Properties predicted by machine learning (not first-principles results)

Calculations on amorphous Ta54Zr29W17 oxide with ML-r2SCAN with HSE06's shift (remark: a learned potential made the glass; this method failed a lab check) yield an estimated Tauc gap of 4.33 eV. Calculations on a-SiBCaYOxNy (Si:B:Ca:Y = 48:26:21:5, O:N = 61:39) with ML-r2SCAN with HSE06's shift (remark: a learned potential made the glass; this method failed a lab check) yield an estimated Tauc gap of 5.09 eV. Calculations on a-Cr58S15Si27 with ML-r2SCAN with HSE06's shift (remark: a learned potential made the glass; this method failed a lab check) yield an estimated Tauc gap of 2.67 eV. With ML-r2SCAN with HSE06's shift, we obtain for a-Ta0.62Nb0.26Te0.12O2.44 (remark: a learned potential made the glass; this method failed a lab check) an estimated Tauc gap of 4.24 eV. Calculations on a-Si0.82Nb0.18O2.09 with ML-r2SCAN with HSE06's shift (remark: a learned potential made the glass; this method failed a lab check) yield an estimated Tauc gap of 5.06 eV. With ML-r2SCAN with HSE06's shift, we obtain for a-Ag27Hf39Se34 (remark: a learned potential made the glass; this method failed a lab check) an estimated Tauc gap of 2.05 eV. Calculations on a-Zr0.6Hf0.21Si0.15W0.04O2.04 with ML-r2SCAN with HSE06's shift (remark: a learned potential made the glass; this method failed a lab check) yield an estimated Tauc gap of 4.79 eV. With ML-r2SCAN with HSE06's shift, we obtain for a-Si0.6K0.4O1.4 (remark: a learned potential made the glass; this method failed a lab check) an estimated Tauc gap of 5.78 eV. Calculations on a-Al0.81Hf0.11La0.08O1.555 with ML-r2SCAN with HSE06's shift (remark: a learned potential made the glass; this method failed a lab check) yield an estimated Tauc gap of 6.16 eV. Calculations on a-Si0.74Nb0.2B0.06O2.07 with ML-r2SCAN with HSE06's shift (remark: a learned potential made the glass; this method failed a lab check) yield an estimated Tauc gap of 5.00 eV. With ML-r2SCAN with HSE06's shift, we obtain for a-SrLaOxNy (Sr:La = 77:23, O:N = 65:35) (remark: a learned potential made the glass; this method failed a lab check) an estimated Tauc gap of 2.42 eV. Calculations on a-As52In4Sb44 with ML-r2SCAN with HSE06's shift (remark: a learned potential made the glass; this method failed a lab check) yield an estimated Tauc gap of 0.35 eV.